Machine-learning estimates, not calculations

monoclinic HfO2, Al on Hf's site next to Sr on Hf's site by ML-predicted HSE06 -> complex binding energy for total charge -1 1.77 eV